formula & symmetry & method & hole effective mass mh* in the (001) plane [m₀] \\
\hline
B4Fe2O13OsSr2 & R-3m & ML-r2SCAN+U & 3.9 \\
Be2Ca2Cl15Cs6Rb & I-42m & ML-r2SCAN+rVV10 & 7.4 \\
RbGe3NbO9 & P-6c2 & ML-r2SCAN & 12.7 \\
Ba3Li2Mg7S9Se4Si & P-42m & ML-r2SCAN & 1.52 \\
Bi2GdIO4 & P4/mmm & ML-r2SCAN & 0.62 \\
K3HoSi2O7 & P63/mmc & ML-r2SCAN & 1.60 \\
BeBr4K2 & I-42m & ML-r2SCAN+rVV10 & 2.77 \\
CeH2P2S6 & P-3m1 & ML-r2SCAN+rVV10 & 1.25 \\
Hf2InNi2Sb & I-42d & ML-r2SCAN & 0.81 \\
SrCd(SeO4)2 & R-3 & ML-r2SCAN+U & 3.3 \\
Cs2K3AgSb2 & R-3m & ML-r2SCAN+rVV10 & 2.48 \\
Cs4SSe & P4/mmm & ML-r2SCAN+rVV10 & 2.76 \\
TlZnCrBr6 & P-31c & ML-r2SCAN+U & 1.12 \\
CsSe & I4_1/acd & ML-r2SCAN & 3.2 \\
BrClH4N6Sr12 & R3 & ML-r2SCAN & 18.6 \\
Ba5Bi2Gd8Mn5O27Sn & I4/m & ML-r2SCAN+U & 11.6 \\